Machine-learning estimates, not calculations

We ran ML-r2SCAN+rVV10 on KF(100)/WO3(001) and found that its interface separation energy is 0.1 J/m².
When TaC(100)/Re(10-10) is calculated with ML-r2SCAN+rVV10, the interface separation energy is 3.6 J/m².
We ran ML-r2SCAN+rVV10 on Co2FeAl(111)/SrAl4O7(100) (remark: this method failed a lab check: work of separation) and found that its interface separation energy is 0.7 J/m².
We ran ML-r2SCAN+rVV10 on TiAl(001)/SrPd5(0001) and found that its interface separation energy is 5.3 J/m².
We ran ML-r2SCAN+rVV10 on Be(10-11)/ThNi2(10-11) and found that its interface separation energy is 3.2 J/m².
When Sc5Si3(10-10)/MnPd(110) is calculated with ML-r2SCAN+rVV10, the interface separation energy is 3.1 J/m².
When Tb(0001)/Cr2O3(0001) is calculated with ML-r2SCAN+rVV10 (remark: this method failed a lab check: work of separation), the interface separation energy is 3.4 J/m².
We ran ML-r2SCAN+rVV10 on W5Si3(100)/HoRh(110) and found that its interface separation energy is 2.9 J/m².